Learned estimates of DFT results for materials that may not exist (not simulated directly).

We ran ML-r2SCAN on WNi2Zn (P4/mmm) and found that its second-order elastic constant C33 is 273 GPa.
When tetragonal AgLu₂PO₂ (#119) is calculated with ML-r2SCAN+rVV10 and r2SCAN, the second-order elastic constant C33 is 130 GPa.
We ran ML-r2SCAN on orthorhombic ordered MnIn₀.₅Ga₀.₅AgGe (#47) and found that its second-order elastic constant C33 is 122 GPa.
When monoclinic SrAgNbSe₄ (#11) is calculated with ML-r2SCAN+rVV10, the second-order elastic constant C33 is 56 GPa.
When hexagonal Hf₂Ti₂Al₃ (#191) is calculated with ML-r2SCAN, the second-order elastic constant C33 is 253 GPa.
We ran ML-r2SCAN on rhombohedral Sc₄IrCu₂Au (#166) and found that its second-order elastic constant C33 is 187 GPa.
When W3YMo2 (P4/mmm) is calculated with ML-r2SCAN, the second-order elastic constant C33 is 304 GPa.
When monoclinic La₃PdAg (#13) is calculated with ML-r2SCAN, the second-order elastic constant C33 is 60 GPa.
When triclinic Ca₂MnTe₃ (#2) is calculated with ML-r2SCAN, the second-order elastic constant C33 is 59 GPa.
When hexagonal Hf₆Mo₂P (#189) is calculated with ML-r2SCAN, the second-order elastic constant C33 is 211 GPa.
When hexagonal Hf₂Fe₃Zn (#194) is calculated with ML-r2SCAN, the second-order elastic constant C33 is 274 GPa.
We ran ML-r2SCAN on CsS2IO8 (C2/m) and found that its second-order elastic constant C33 is 38 GPa.
When rhombohedral Sr₃CaIrO₆ (#167) is calculated with ML-r2SCAN, the second-order elastic constant C33 is 245 GPa.
When monoclinic ordered MnSn₁.₂Ge₀.₈Te₂S₄ (#12) is calculated with ML-r2SCAN+rVV10, the second-order elastic constant C33 is 39 GPa.
When monoclinic NdTiTaO₆ (#14) is calculated with ML-r2SCAN, the second-order elastic constant C33 is 261 GPa.
When Mg2TiRh4In (P4/mmm) is calculated with ML-r2SCAN, the second-order elastic constant C33 is 261 GPa.
When triclinic Gd₂Y₂Al₃V₂Ge₈Pt₃ (#1) is calculated with ML-r2SCAN, the second-order elastic constant C33 is 195 GPa.
We ran ML-r2SCAN on tetragonal MgSeO₄ (#88) and found that its second-order elastic constant C33 is 143 GPa.
When monoclinic Y₆C₂Se (#12) is calculated with ML-r2SCAN+rVV10, the second-order elastic constant C33 is 108 GPa.
We ran ML-r2SCAN+U on triclinic NiV₂(PTe₄)₃ (#2) and found that its second-order elastic constant C33 is 41 GPa.
When TaNbNTe2 (P3m1) is calculated with ML-r2SCAN+rVV10, the second-order elastic constant C33 is 53 GPa.
When monoclinic CrRu₂Ge₄ (#12) is calculated with ML-r2SCAN, the second-order elastic constant C33 is 241 GPa.
We ran ML-r2SCAN on tetragonal MgZn₂Al (#123) and found that its second-order elastic constant C33 is 100 GPa.
When hexagonal CaSi₂In₃ (#191) is calculated with ML-r2SCAN, the second-order elastic constant C33 is 88 GPa.